{"compound": "TlHAlO3", "space_group": "P21/c, No. 14", "method": "ML-r2SCAN with spin–orbit coupling", "linear-in-k valence-band spin-splitting parameter [eV Å]": 0.000}